* Ce2S5 [P42/nmc]: ML-r2SCAN meta-GGA bulk modulus B_0 70 GPa
* hexagonal Sr2Au2AsSi [P-6m2]: ML-r2SCAN meta-GGA bulk modulus B_0 65 GPa
* tetragonal Al5Cr3Au10 [P-4m2]: ML-r2SCAN meta-GGA bulk modulus B_0 132 GPa
* cubic Sc9TaMoN11 [Fm-3m]: ML-r2SCAN meta-GGA bulk modulus B_0 235 GPa
* LiCrAs2O7 [P21]: ML-r2SCAN+U bulk modulus B_0 72 GPa
* monoclinic La3Hf10N5 [P2]: ML-r2SCAN meta-GGA bulk modulus B_0 125 GPa
* cubic Pb3Zn3Cr2O12 [Ia-3d]: ML-r2SCAN+U bulk modulus B_0 152 GPa
* orthorhombic Y2Rh3Ga5 [Ibam]: ML-r2SCAN meta-GGA bulk modulus B_0 126 GPa